Estimates from a network trained on simulations

amorphous Se-P (17 at.% P, balance Se) / ML-r2SCAN+rVV10 (remark: a learned potential made the glass) / elastic modulus: 13 GPa
amorphous S-Ge-Te-Sb (21 at.% Ge, 16 at.% Te and 9 at.% Sb, balance S) / ML-r2SCAN+rVV10 (remark: a learned potential made the glass) / elastic modulus: 17 GPa
amorphous Zr38Hf36Al26 oxide / ML-r2SCAN+rVV10 (remark: a learned potential made the glass) / elastic modulus: 146 GPa
amorphous CaSiBON (20.4 at.% Ca, 19.9 at.% Si, 5 at.% B, 29 at.% O and 25.7 at.% N) / ML-r2SCAN+rVV10 (remark: a learned potential made the glass) / elastic modulus: 95 GPa
amorphous HfSiON (28 at.% Hf, 13.2 at.% Si, 11.8 at.% O and 47.1 at.% N) / ML-r2SCAN+rVV10 (remark: a learned potential made the glass) / elastic modulus: 176 GPa
amorphous Ge46Sn36In12Hf6 oxide / ML-r2SCAN+rVV10 (remark: a learned potential made the glass) / elastic modulus: 95 GPa
amorphous (Hf₀.₄₉Ti₀.₂₉Zr₀.₂₂)O₂ / ML-r2SCAN+rVV10 (remark: a learned potential made the glass) / elastic modulus: 140 GPa
amorphous Se-Ge-Sb-Si (39 at.% Ge, 5 at.% Sb and 4 at.% Si, balance Se) / ML-r2SCAN+rVV10 (remark: a learned potential made the glass) / elastic modulus: 27 GPa
amorphous indium zinc aluminum oxide (In₀.₄₅Zn₀.₄Al₀.₁₅O₁.₃) / ML-r2SCAN+rVV10 (remark: a learned potential made the glass) / elastic modulus: 104 GPa
amorphous Zr54N46 / ML-r²SCAN (remark: a learned potential made the glass; the modulus is about 15% above a fully relaxed glass's) / elastic modulus: 184 GPa
amorphous Te-Ge-Se-Ga (30 at.% Ge, 15 at.% Se and 9 at.% Ga, balance Te) / ML-r2SCAN+rVV10 (remark: a learned potential made the glass) / elastic modulus: 25 GPa
amorphous Sb32Ge18Si14Te36 / ML-r2SCAN+rVV10 (remark: a learned potential made the glass) / elastic modulus: 29 GPa
a-Li-O-N (N/(N+O) = 0.19) / ML-r2SCAN+rVV10 (remark: a learned potential made the glass) / elastic modulus: 66 GPa
amorphous (Zr₀.₇₄Ti₀.₂₆)O₂ / ML-r2SCAN+rVV10 (remark: a learned potential made the glass) / elastic modulus: 137 GPa
amorphous In67Sn23Ge10 oxide / ML-r2SCAN+rVV10 (remark: a learned potential made the glass) / elastic modulus: 109 GPa
amorphous B33N30H37 at 2.492 g/cm³ / ML-r2SCAN+rVV10 (remark: a learned potential made the glass) / elastic modulus: 318 GPa